Estimates, from a fitted model

Each compound, then its ML-estimated bulk modulus [GPa]
Au0.07Pd0.93Te2 63
Ca5Cu2O7 118
CsTe4 (Pbcm) 14.2
BaSmIO2 52
LiBaGe2F7 (Fd-3m) 27.7
Ni1.6Zn0.4GeO4 191
TiOF (Pmmn) 106
Fe4Gd2O9 155
ScSbO4 (P21/c) 200
SF 6.7
La6ErFe3N2O12 129
Al6.5B6.5C2 160
SiRu3 278
ScAgS2 (Pnma) 69
Nb3AlCN 218
AlS (P63/mmc) 30.6
YGe2 76
Mg2MnGe 64
CoN2 (Pnnm) 228
SiO0.4Se1.6 18.6
ScNbZrTi 85
NdSiBiO5 106
Sm0.03Gd0.97 37.6
Zr3AlCSb 127
Be3PrAs3 80
Sr3Zn5La2O11 111
Be4Ge2O7(OH)2 78
Fe22Si 163
Cs2Nd3IrBr15 13.7
RhScInC 145
PTaTeS2 39.9
VGeO3 136